Estimates, from a fitted model

ML-estimated shear modulus [gigapascals]:
Rb4CrF7, 17
R-3 CaMg(GeO3)2, 71
Ag0.02Ca0.98RuO3, 68
MgCuO2, 80
Im-3m NbVSi, 120
P212121 Li2ZnO2, 53
B7Sb2H9Si2, 12
Na14Ge2O11, 26
Ga6As, 33
Ce2Y3, 16
Sr3Gd6Dy4Al6O27, 90
Imm2 Cu2Ga0.2Ge0.8Se3, 23
K2Se3O10, 13
Tb3V4Ru2, 34
Pnma GePt2O4, 65
Ti2AlSbPt2, 66